Q: What does ML-r2SCAN+rVV10 give for BaPd2Bi2 in I4/mmm?
A: The resistivity–mean free path product along the best axis is 15 ×10⁻¹⁶ Ω m².

Q: What does ML-r2SCAN+rVV10 give for zirconium lutetium magnesium oxide glass (Zr₀.₅₆Lu₀.₃₃Mg₀.₁₁O₁.₇₂₅) (remark: a learned potential made the glass)?
A: The average bond distance is 2.16 angstrom.